Estimates, from a fitted model

# ML-estimated transverse sound velocity [m/s]; ML-estimated thermal conductivity λ [W/(m K)]
Ga0.94Fe0.06Cl3 is 1500, 1.73
Ti3B0.4N0.6 is 4300, 8.2
Ag2AsFe7O13 is 3000, 3.62
Ag5Sn2 is 1500, 56
Pb0.68SeSr0.32 is 1900, 0.91
TmPr is 1600, 10.4
Li(NH3)Br is 2200, 1.43
Eu3Al2P4 is 2800, 2.74